Estimates, from a fitted model

ML-estimated total thermal conductivity [W m⁻¹ K⁻¹]:
Ni12Ho2As7 (P63/m) is 5.3
TlSbO2 (P-1) is 1.96
V4Dy6Ge7Se29 is 0.92
Tl2PdI4 (P21) is 0.498
RbH3Cl4 is 1.13
Zn2Eu2BrF7 is 1.50
CoSbSeCl2 is 1.16
GaYbO3 is 6.0
AlAs3 is 4.85
LiTlGeO3 is 1.53
ZnLu2S4 (Fd-3m) is 3.04
NiYP is 15.2
RbI0.94Br0.06 is 1.62
BaAsSb3 is 0.93
SnTeS4 is 1.36
YbAlAs2O8 is 4.45
Pt10SiP3 is 9.7
Zn0.89Be0.11Se is 5.1
SnPtCo is 13.3
CoSbO is 6.3
AuEuTe (P63/mmc) is 1.11
Ir3Bi2Ba2O11 is 2.19
FeNiO2 is 10.8
Cd2Ge is 12.1